1. monoclinic W$_{2}$V$_{9}$HfO$_{20}$ in C2: ML-r2SCAN+U and HSE06 electronic permittivity 6.67
2. ErSb contact to H-terminated diamond (001): ML-r2SCAN with HSE06 band edges (remark: this method failed a lab check; 4f levels left out) electron barrier 4.14 eV
3. TbPtSb2 in P4/nmm: ML-r2SCAN resistivity at 300 K 51 μΩ cm
4. glassy HfO$_{2}$-PbO (molar ratio 84:16): ML-r2SCAN (remark: a learned potential made the glass) static dielectric constant 20.1
5. monoclinic SnCdAg$_{2}$Se$_{4}$(001) surface in C2/c: ML-r2SCAN+rVV10 ionization potential 5.48 eV
6. glassy Se$_{52}$S$_{29}$Zn$_{11}$Pb$_{8}$: ML-r2SCAN+rVV10 (remark: a learned potential made the glass) formation energy -0.10 eV/atom
7. glassy Si$_{0.62}$Ca$_{0.38}$O$_{0.97}$N$_{0.43}$: ML-r2SCAN (remark: a learned potential made the glass) static dielectric constant 9.4
8. GaN (10$\bar{1}$0) [P6$_{3}$mc]/ZnGa$_{2}$O$_{4}$ (100) [Fd$\bar{3}$m], lattice match 2: ML-r2SCAN+rVV10 with HSE06 band edges valence offset (film less substrate) 1.81 eV
9. largely disordered BeTa gate electrode on HfO$_{2}$: ML-r2SCAN (remark: a learned potential made the glass) unrelaxed work of separation 3.67 J/m²
10. triclinic Ga$_{3}$YLi$_{2}$Sr$_{2}$N$_{6}$ in P$\bar{1}$: ML-G0W0 with spin-orbit coupling predicted band gap 3.49 eV
11. Al4Fe2Co2Si in P2/c: ML-HSE06 predicted band gap 0.00 eV
12. cubic ordered Mg$_{0.25}$Zn$_{0.75}$S in P$\bar{4}$3m, aluminum-for-zinc substitution (Al$_{\mathrm{Zn}}$): ML-r2SCAN with HSE06 band edges (remark: further charges may be stable) transition level above valence band (+1/0) 3.53 eV